Machine-learning estimates, not calculations

formula  system  theory  remark  ε(-2/-3) above the valence band maximum [eV]
monoclinic HfO2  complex of Cd in place of one Hf atom and Si replacing a Hf atom  ML-estimated HSE06  shallow levels aren't counted  5.14